# A fitted model's guesses for real and hypothetical materials

When Mg_La in barium lanthanum tantalum oxide Ba2LaTaO6 in P2_1/c is calculated with ML-r2SCAN with HSE06 band edges (remark: further charges may be stable), the transition level above valence band (0/-1) is 0.99 eV. We ran ML-r2SCAN with HSE06's shift on amorphous Si83Al11B6 oxide (remark: a learned potential made the glass; this method failed a lab check) and found that its estimated Tauc gap is 7.49 eV. When amorphous Ge0.9Ti0.1O2 on GaN is calculated with ML-r2SCAN with hybrid band edges (remark: a learned potential made the glass; this method failed a lab check), the electron barrier is 1.12 eV. We ran ML-r2SCAN with HSE06's shift on a-Ta–Ge–Te–S (10 at.% Ta, 32 at.% Ge, 25 at.% Te and 33 at.% S) (remark: a learned potential made the glass; this method failed a lab check) and found that its estimated Tauc gap is 0.91 eV.